These calculated values have been blurred a little, so none is exact

When a scandium substitutional on silicon neighboring a vanadium substitutional on silicon in 4H-silicon carbide is calculated with approximate HSE06 hybrid DFT, the transition level ε(1-/0) measured from the VBM is 1.3 eV. We ran approximate HSE06 hybrid DFT on a lutetium substitutional on hafnium neighboring a titanium substitutional on hafnium in baddeleyite-type hafnium oxide and found that its pair binding energy for (Lu_Hf–Ti_Hf)¹⁺ formed from Lu_Hf⁰ + Ti_Hf¹⁺ (positive = bound) is 0.39 eV.